Estimates, from a fitted model

Columns: ML-estimated band gap [eV]; ML-estimated mean atomic volume [Å³ per atom]
In₂Se₂.₅₆Te₀.₄₄: 1.55 30.7
tetragonal K₀.₀₃Na₁.₉₇CdSnS₄ (I-4, #82): 2.55 26.0
NdTlSe2: 1.51 30.0
TiNa₄S₄: 2.70 23.4
Mo₀.₇W₀.₃S₀.₂₈Se₁.₇₂: 1.63 19.94
Zn₂PF: 2.19 16.32
Fm-3m Na2OsCl6: 1.92 24.4
Cu₃Gd₂P₄S₁₆: 2.26 21.5